To the reader: each result here is what a machine-learned model estimates the named functional would give, not a calculation or measurement. Some random noise has been added.

In the estimated r2SCAN meta-GGA description of interstitial boron where amorphous Dy0.6Hf0.4O1.7 meets SiGe3(001) (remark: an idealized interface; a learned potential made the glass), the segregation energy (minimum dopant energy over interface sites minus its energy within the semiconductor) is -4.0 eV.
The estimated r2SCAN meta-GGA number for the segregation energy (negative when the best interface site is more stable than a site inside the semiconductor) of substitutional bismuth at the SiGe(001) face beneath a layer of Zr5Ge3 (remark: an idealized interface) is -2.1 eV.
The estimated r2SCAN meta-GGA value of the interfacial segregation energy (energy at the preferred interface site, taking the semiconductor interior as zero) for a single nickel interstitial at the plane of contact between scandium monogermanide (CrB type) and silicon(001) (remark: an idealized interface) is about -1.2 eV.
The entry for one nitrogen atom in an interstitial position where Pt3Si meets SiGe(001) (remark: an idealized interface) records the estimated r2SCAN meta-GGA segregation energy per dopant atom as about -2.3 eV.
The estimated r2SCAN meta-GGA number for the segregation energy (negative when the best interface site is more stable than a site inside the semiconductor) of the palladium monogermanide/germanium(111) interface with magnesium on a host lattice site (remark: an idealized interface) is -2.6 eV.
The value we adopt for the estimated r2SCAN meta-GGA interfacial dopant segregation energy of LaRh2 on SiGe(001) with an extra molybdenum atom between lattice sites at the interface (remark: an idealized interface) is -1.5 eV.
